Surrogate-model predictions

We ran ML-estimated r2SCAN+rVV10 on PtTe(0001) (R-3m) on top of Ti2InN(0001) (P63/mmc) and found that its work of separation is 2.59 J/m2. When Cmcm CrB(010) on Fm-3m ZrN(100) is calculated with ML-estimated r2SCAN+rVV10, the work of separation is 2.95 J/m2. When Al(100) (Fm-3m) on top of Co2Al9(001) (P21/c) is calculated with ML-estimated r2SCAN+rVV10, the work of separation is 2.69 J/m2. When Fm-3m Rh(100) on P63/mcm Nb5N6(10-10) is calculated with ML-estimated r2SCAN+rVV10, the work of separation is 4.84 J/m2.